Surrogate-model predictions

Q: What does estimated r2SCAN+rVV10 give for Ti3Al(0001) covered by ScSb(100)?
A: The separation work is 2.4 J m⁻².

Task: estimate the estimated r2SCAN+rVV10 result for Ba5Nb4O15(0001) covered by MgB7(001).
Answer: separation work 1.3 J m⁻²

Q: What does estimated r2SCAN+rVV10 give for ErAs(100) covered by CuTe(001)?
A: The separation work is 0.5 J m⁻².

Task: estimate the estimated r2SCAN+rVV10 result for CsCuO(110) covered by hexagonal Co(10-10) (remark: this method failed a lab check: work of separation).
Answer: separation work 0.5 J m⁻²

Task: estimate the estimated r2SCAN+rVV10 result for SiO2(001) (P41212) covered by Nb4N5(001) (remark: this method failed a lab check: work of separation).
Answer: separation work 2.6 J m⁻²

Task: estimate the estimated r2SCAN+rVV10 result for MgF2(110) covered by Nb(110) (remark: this method failed a lab check: work of separation).
Answer: separation work 0.7 J m⁻²

Q: What does estimated r2SCAN+rVV10 give for SrTl(100) covered by ScRh3(100)?
A: The separation work is 3.5 J m⁻².

Task: estimate the estimated r2SCAN+rVV10 result for PtF4(100) covered by Ti5Al2C3(0001) (remark: this method failed a lab check: work of separation).
Answer: separation work 6.3 J m⁻²

Task: estimate the estimated r2SCAN+rVV10 result for Sb2Te2Se(0001) covered by Zr5Al3C(0001) (remark: this method failed a lab check: work of separation).
Answer: separation work 2.1 J m⁻²

Q: What does estimated r2SCAN+rVV10 give for HfSi2(010) covered by PaIr3(100)?
A: The separation work is 5.7 J m⁻².

Q: What does estimated r2SCAN+rVV10 give for BaCu2O2(100) covered by Nb2AlC(0001) (remark: this method failed a lab check: work of separation)?
A: The separation work is 2.1 J m⁻².

Q: What does estimated r2SCAN+rVV10 give for Hf3Te2(001) covered by LaSe(100)?
A: The separation work is 0.8 J m⁻².

Task: estimate the estimated r2SCAN+rVV10 result for Pbcn FeAl3Si2(100) on Fm-3m TaC(100).
Answer: separation work 1.8 J m⁻²

Q: What does estimated r2SCAN+rVV10 give for an Ir(111) coating on Ta-terminated tungsten carbide-type TaN(0001) (remark: this method has passed no lab check, and failed one on pairs that react)?
A: The ideal work of separation (W_sep) is 6.5 J m⁻².

Task: estimate the estimated r2SCAN+rVV10 result for Fd-3m Si(111) on F-43m GaP(111)B.
Answer: separation work 2.3 J m⁻²

Task: estimate the estimated r2SCAN+rVV10 result for Fm-3m Pb(100) on Pm-3m ScPd3(100).
Answer: separation work 2.4 J m⁻²

Task: estimate the estimated r2SCAN+rVV10 result for a Rh(111) coating on Ca-terminated CaTiO3(010) (remark: this method failed a lab check: a work of adhesion's change between two substrates).
Answer: ideal work of separation (W_sep) 1.2 J m⁻²

Task: estimate the estimated r2SCAN+rVV10 result for TiNiSn(110) covered by SmRh(110) (remark: this method failed a lab check: work of separation).
Answer: separation work 3 J m⁻²

Q: What does estimated r2SCAN+rVV10 give for an Al(001) coating on C-terminated WC(0001) (remark: this method has passed no lab check, and failed one on pairs that react)?
A: The ideal work of separation (W_sep) is 5.7 J m⁻².

Q: What does estimated r2SCAN+rVV10 give for P42/mnm MoO2(001) on Fm-3m PmPo(100)?
A: The separation work is 1.8 J m⁻².

Task: estimate the estimated r2SCAN+rVV10 result for V6Si5(010) covered by NbIr(101).
Answer: separation work 4.6 J m⁻²

Q: What does estimated r2SCAN+rVV10 give for B6As(10-11) covered by Ru2Si(010) (remark: this method failed a lab check: work of separation)?
A: The separation work is 3.7 J m⁻².

Task: estimate the estimated r2SCAN+rVV10 result for a Zr(0001) coating on NaF(110) (remark: this method failed a lab check: a work of adhesion's change between two substrates).
Answer: ideal work of separation (W_sep) 1 J m⁻²

Task: estimate the estimated r2SCAN+rVV10 result for Ga2Se3(010) covered by SrZnO2(101).
Answer: separation work 0.9 J m⁻²